Approximate values from a learned model for real and hypothetical materials.

ML-r²SCAN gives Mg2CdSe3 in Cmc21 an ε_s of 7.6. ML-r2SCAN+U and PBEsol+U predicts that Sr3Cr2WO9 in P-6 has an ε_s of 22.3. ML-r²SCAN gives Sc2BiInO6 in P21/c an ε_s of 35.6. ML-r²SCAN predicts that K2SrCeF8 in I-4m2 has an ε_s of 8.0. ML-r2SCANh predicts that BiVO4 in I41/amd has an ε_s of 51.8. ML-HSE gives BaLiZnSi4BiO12 in P-1 an ε_s of 10.0. ML-r²SCAN predicts that Ba2InO3H in P4/nmm has an ε_s of 22.5. ML-r²SCAN gives Ga(BrO3)3 in I41/a an ε_s of 7.6. ML-r²SCAN gives BaPuTiO6 in P-31c an ε_s of 19.3. ML-r2SCAN+U and HSE06 predicts that CaCoF5 in C2/c has an ε_s of 6.8. ML-r2SCAN and HSE06 gives KZn(HPO4)(H2PO4)·H2O in P-1 an ε_s of 5.40. ML-r2SCAN and r2SCAN+rVV10 predicts that Y4AsPSe3 in P-1 has an ε_s of 18.7.